amorphous Al14Np14Se72 was studied in ML-HSE06 (remark: a learned potential made the glass), where its predicted Eg (without band tails) equals 2.03 eV. amorphous Si0.45Al0.36Ta0.12La0.07O1.845 was studied in ML-r²SCAN (remark: a learned potential made the glass), where its predicted E_gap (incl. tail states) equals 4.01 eV. Within ML-r²SCAN+D3, amorphous Ge47Se25Te28 (remark: a learned potential made the glass) is found to have a predicted Eg (without band tails) of 1.17 eV. Within ML-HSE06, amorphous Ge13S66Se19Si2 (remark: a learned potential made the glass) is found to have a predicted Eg (without band tails) of 2.94 eV.